Predictions of a model fitted to DFT:

Compound, Space group, Functional, Result
FeMn3, Pm-3m, ML-r²SCAN, average linear thermal expansivity at T = 300 K 14 ×10⁻⁶ K⁻¹
Zr3Cr3Ge2Bi, "P4/nmm, tetragonal", "ML-r²SCAN+rVV10, quasi-harmonic to first order", average linear CTE at 300 K (r2SCAN) 10 ×10⁻⁶ K⁻¹
Sn2Ni3Hf6Te3, "Pmmm, orthorhombic", "ML-r²SCAN, quasi-harmonic to first order", average linear CTE at 300 K (r2SCAN) 10 ×10⁻⁶ K⁻¹
Ge5Ir3PtW, "Pm, monoclinic", ML-r²SCAN, average linear thermal expansivity at T = 300 K 8 ×10⁻⁶ K⁻¹
Fe4TiAl3, "Pm-3m, cubic", ML-r²SCAN, average linear thermal expansivity at T = 300 K 11 ×10⁻⁶ K⁻¹
Cu2HgSnTe4, I-42m, ML-r²SCAN+rVV10, average linear thermal expansivity at T = 300 K 9 ×10⁻⁶ K⁻¹
platinum(IV) oxide, "Pa-3, cubic", "ML-r²SCAN, quasi-harmonic to first order", average linear CTE at 300 K (r2SCAN) 4 ×10⁻⁶ K⁻¹
Ag5ScBa4Te8, "P4bm, tetragonal", "ML-r²SCAN+rVV10, quasi-harmonic to first order", average linear CTE at 300 K (r2SCAN) 17 ×10⁻⁶ K⁻¹
In2Ge2O7, C2/c, ML-r²SCAN, average linear thermal expansivity at T = 300 K 3 ×10⁻⁶ K⁻¹
Ac4Be3O9, R3, "ML-r²SCAN, quasi-harmonic to first order", average linear CTE at 300 K (r2SCAN) 9 ×10⁻⁶ K⁻¹
Ti3Sc4O12, "R-3, rhombohedral", "ML-r²SCAN, quasi-harmonic to first order", average linear CTE at 300 K (r2SCAN) 8 ×10⁻⁶ K⁻¹
Nb3Te4As2, "C2/m, monoclinic", "ML-r²SCAN+rVV10, quasi-harmonic to first order", average linear CTE at 300 K (r2SCAN) 13 ×10⁻⁶ K⁻¹